Rough figures, taken from calculations and perturbed at random

crystal; symmetry; case; functional; transition level above valence band (-1/-2) [eV]
monoclinic ZrO2; P2_1/c; defect pair of a Nb dopant on a Zr site and a Ge dopant on a Zr site; approximate HSE06; 4.84